Values estimated by a neural network for real and hypothetical materials:

Task: estimate the ML-r²SCAN+rVV10 result for Cd(0001)/AlF3(11−20) (rhombohedral trifluoride type) (remark: this method failed a lab check).
Answer: reversible work per unit area to separate the interface into two free surfaces 0.22 J m⁻²